Machine-learning estimates, not calculations

At the ML-estimated hybrid DFT (HSE06) level, Be on Si's site next to Sc on Si's site in 3C-SiC (F-43m) (remark: shallow levels aren't counted) shows a (2-/3-) charge transition level above the VBM of 2.03 eV.
At the ML-hybrid DFT (HSE06) level, the C-Ni pair (C_i–Ni_i) in cubic diamond (carbon) (remark: shallow levels aren't counted) shows a (+/0) charge transition level above the VBM of 1.77 eV.
According to estimated hybrid DFT (HSE06), the Mg-P pair (Mg_Al–P_O) in α-aluminium oxide (remark: shallow levels aren't counted) has a (6+/5+) charge transition level above the VBM of 0.21 eV.
According to ML-estimated hybrid DFT (HSE06), Se on O's site next to Se on O's site in bixbyite In2O3 (Ia-3) (remark: shallow levels aren't counted) has a (6+/4+) charge transition level above the VBM of 0.32 eV.
At the estimated hybrid DFT (HSE06) level, the N-Fe pair (N_Se–Fe_i) in cubic zinc(II) selenide (remark: shallow levels aren't counted) shows a (+/0) charge transition level above the VBM of 1.13 eV.
At the ML-predicted hybrid DFT (HSE06) level, Zn on Si's site next to interstitial Cu in alpha-quartz SiO2 (P3221) (remark: shallow levels aren't counted) shows a (+/0) charge transition level above the VBM of 2.25 eV.
According to surrogate hybrid DFT (HSE06), the P-Cu pair (P_O–Cu_i) in monoclinic hafnium dioxide (remark: shallow levels aren't counted) has a (8+/7+) charge transition level above the VBM of 0.98 eV.
At the ML-predicted hybrid DFT (HSE06) level, Si on Ga's site next to interstitial Na in zinc-blende GaAs (F-43m) (remark: shallow levels aren't counted) shows a (2+/0) charge transition level above the VBM of 1.21 eV.
At the surrogate hybrid DFT (HSE06) level, the S-Cu pair (S_Ge–Cu_i) in zinc-blende SiGe (atomically ordered alloy) (remark: shallow levels aren't counted) shows a (0/-) charge transition level above the VBM of 1.08 eV.
At the ML-predicted hybrid DFT (HSE06) level, the Hf-Fe pair (Hf_Mg–Fe_i) in B1 magnesia (remark: shallow levels aren't counted) shows a (4+/3+) charge transition level above the VBM of 1.91 eV.
At the ML-estimated hybrid DFT (HSE06) level, C on O's site next to interstitial K in rutile GeO2 (P42/mnm) (remark: shallow levels aren't counted) shows a (3+/+) charge transition level above the VBM of 1.49 eV.
According to ML-hybrid DFT (HSE06), the Zn-Zn pair (Zn_Ge–Zn_Ge) in diamond-cubic germanium (remark: shallow levels aren't counted) has a (2-/3-) charge transition level above the VBM of 0.49 eV.
According to estimated hybrid DFT (HSE06), C on Y's site next to Ta on Y's site in cubic Y2O3 (Ia-3) (remark: shallow levels aren't counted) has a (0/-) charge transition level above the VBM of 4.2 eV.
According to estimated hybrid DFT (HSE06), Ba on Zn's site next to interstitial Cu in wurtzite ZnO (P63mc) (remark: shallow levels aren't counted) has a (2+/+) charge transition level above the VBM of 0.87 eV.
According to ML-predicted hybrid DFT (HSE06), the Si-K pair (Si_Mo–K_i) in 2H-molybdenum(IV) sulfide (remark: shallow levels aren't counted) has a (0/-) charge transition level above the VBM of 0.32 eV.
According to estimated hybrid DFT (HSE06), the S-vacancy pair (S_N–Vac_N) in Si2N2O (disilicon dinitride oxide) (Cmc21, orthorhombic) (remark: shallow levels aren't counted) has a (+/0) charge transition level above the VBM of 2.36 eV.
According to ML-predicted hybrid DFT (HSE06), Mo on B's site next to O on N's site in BN (F-43m) (remark: shallow levels aren't counted) has a (0/-) charge transition level above the VBM of 5.09 eV.
According to surrogate hybrid DFT (HSE06), Si on Sc's site next to interstitial C in cubic Sc2O3 (Ia-3) (remark: shallow levels aren't counted) has a (-/3-) charge transition level above the VBM of 5.37 eV.
At the estimated hybrid DFT (HSE06) level, the Br-P pair (Br_O–P_Al) in rhombohedral lanthanum aluminum oxide (R-3c, rhombohedral) (remark: shallow levels aren't counted) shows a (0/-) charge transition level above the VBM of 5.25 eV.
According to ML-hybrid DFT (HSE06), the W-vacancy pair (W_Hf–Vac_Zr) in HfZrO4 (hafnium zirconate) (Pc, monoclinic) (atomically ordered alloy) (remark: shallow levels aren't counted) has a (4-/5-) charge transition level above the VBM of 5.27 eV.
At the estimated hybrid DFT (HSE06) level, the B-Sc pair (B_Ga–Sc_Ga) in beta-gallia (C2/m, monoclinic) (remark: shallow levels aren't counted) shows a (+/0) charge transition level above the VBM of 0.65 eV.
At the estimated hybrid DFT (HSE06) level, the Fe-H pair (Fe_i–H_i) in cubic indium(III) phosphide (F-43m, cubic) (remark: shallow levels aren't counted) shows a (2+/+) charge transition level above the VBM of 0.27 eV.
According to ML-predicted hybrid DFT (HSE06), As on Ca's site next to interstitial Cl in CaF2 (Fm-3m) (remark: shallow levels aren't counted) has a (+/0) charge transition level above the VBM of 3.6 eV.
At the estimated hybrid DFT (HSE06) level, the Cu-Ni pair (Cu_i–Ni_i) in c-elemental silicon (remark: shallow levels aren't counted) shows a (+/0) charge transition level above the VBM of 0.97 eV.
According to ML-hybrid DFT (HSE06), the N-N pair (N_Te–N_i) in cubic cadmium(II) telluride (remark: shallow levels aren't counted) has a (0/2-) charge transition level above the VBM of 1.14 eV.
According to ML-predicted hybrid DFT (HSE06), the P-Si pair (P_O–Si_Be) in wurtzite beryllia (P63mc, hexagonal) (remark: shallow levels aren't counted) has a (-/3-) charge transition level above the VBM of 8.84 eV.
At the estimated hybrid DFT (HSE06) level, the Be-C pair (Be_Cu–C_Cu) in cuprite dicopper oxide (remark: shallow levels aren't counted) shows a (2+/+) charge transition level above the VBM of 0.67 eV.
At the surrogate hybrid DFT (HSE06) level, the Nb-W pair (Nb_Zr–W_Zr) in monoclinic zirconium oxide (P21/c, monoclinic) (remark: shallow levels aren't counted) shows a (-/2-) charge transition level above the VBM of 4.97 eV.
According to estimated hybrid DFT (HSE06), In on Si's site next to N on Si's site in beta-Si3N4 (P63/m) (remark: shallow levels aren't counted) has a (4-/5-) charge transition level above the VBM of 5.59 eV.
At the ML-estimated hybrid DFT (HSE06) level, the C-H pair (C_Zn–H_i) in zinc-blende ZnTe (remark: shallow levels aren't counted) shows a (+/-) charge transition level above the VBM of 1.29 eV.
According to surrogate hybrid DFT (HSE06), the Ba-Be pair (Ba_Ga–Be_Ga) in zinc-blende gallium(III) phosphide (F-43m, cubic) (remark: shallow levels aren't counted) has a (0/-) charge transition level above the VBM of 0.59 eV.
According to ML-hybrid DFT (HSE06), the In-Ti pair (In_Sn–Ti_Sn) in rutile stannic oxide (P42/mnm, tetragonal) (remark: shallow levels aren't counted) has a (+/0) charge transition level above the VBM of 0.45 eV.